Learned estimates of DFT results for real and hypothetical materials:

Compound, Symmetry, Functional, Result
LiCoPO4, #15, ML-r2SCAN+U, E(lowest non-FM order) − E(FM) -5 meV per magnetic atom
Ca-Pd-Pt compound Ca4Pd2Pt, #166, ML-r²SCAN, ratio of absorption cross-section to particle volume for a small sphere suspended in water at wavelengths of 400 to 700 nm 31.5 μm²/μm³
Fe8Pd, R-3, ML-r²SCAN, saturation magnetic polarisation J_s 2.334 T
magnesium hafnium indium carbide (MgHf4InC2), #51, ML-r²SCAN, density of states at the Fermi level with spin-orbit coupling 0.354 per eV per atom